Properties predicted by machine learning for materials that may not exist (not simulated directly).

[ML-r2SCAN+U+rVV10] TlCrSrCl6 (space group P-31c): estimated E_gap with SO coupling = 2.29 eV
[ML-r2SCAN+rVV10] C10H18FN7SeTe (space group P-1): estimated E_gap with SO coupling = 2.42 eV
[ML-r²SCAN] Cs2Pb(OH)6 (space group R-3): estimated E_gap with SO coupling = 2.86 eV
[ML-r²SCAN] MgHfPt4Si2 (space group Amm2): estimated E_gap with SO coupling = 0.00 eV
[ML-r²SCAN] VMoPt2 (space group Cmmm): estimated E_gap with SO coupling = 0.00 eV
[ML-r²SCAN] Pt2Pd9Ga (space group P321): estimated E_gap with SO coupling = 0.00 eV
[ML-HSE06] Sr4Si4O11 (space group Pm): estimated E_gap with SO coupling = 3.50 eV
[ML-HSE06] Pd3ThP7 (space group P21/m): estimated E_gap with SO coupling = 0.34 eV